# Output of a DFT surrogate for materials that may not exist

Crystal & Space group & Theory & Remark & Result \\
\hline
Rb$_2$La$_4$P$_4$PdS$_{17}$ & No. 156 & ML-r²SCAN+rVV10 & - & hole mass 3.8 m_e \\
PtBi$_2$/6H-SiC(0001) Schottky contact & - & ML-r²SCAN with HSE06 band edges & this method failed a lab check & electron barrier 1.29 eV \\
In0.375Ga0.625As/InAs0.0625P0.9375 on GaAs(110) & - & ML-HSE06 + SOC & this method failed a lab check & hole barrier from the first layer into the second 0.36 eV \\
Be5Zn3Hg2S10 & P-1 & ML-r²SCAN and r²SCAN+rVV10 & - & static permittivity 10.0 \\